Surrogate-model predictions

compound  method  remark  work of separation [J m⁻²]
CrB-type NiB(010) grown on cubic ScAl<sub>3</sub>(100)  ML-estimated r2SCAN+rVV10  -  3.64
orthorhombic Sr<sub>2</sub>SnS<sub>4</sub>(100) grown on tetragonal CsAuCl<sub>3</sub>(112)  ML-estimated r2SCAN+rVV10  -  0.48
film of NiAl(110) on Al-terminated AlB<sub>2</sub>(0001) (aluminium diboride type)  ML-estimated r2SCAN+rVV10  this method has passed no lab check, and failed one on pairs that react  2.87
cubic TaC(100) grown on tetragonal MnF<sub>2</sub>(100)  ML-estimated r2SCAN+rVV10  this method failed a lab check: work of separation  1.2